Estimated by a model fitted to DFT

We ran ML-predicted r²SCAN+rVV10 on Mo$_5$Ge$_3$(110) covered by Sc$_5$Si$_3$(10-10) and found that its W$_{sep}$ is 3.26 J m⁻².
When Fm-3m Pb(111) on I4/mcm CoSn2(101) is calculated with ML-predicted r²SCAN+rVV10, the W$_{sep}$ is 1.11 J m⁻².